Estimates from a network trained on simulations for real and hypothetical materials (not first-principles results).

We ran ML-r2SCAN meta-GGA on Ca₄PdGe in C2/c and found that its smallest principal plasma frequency is 1.68 eV.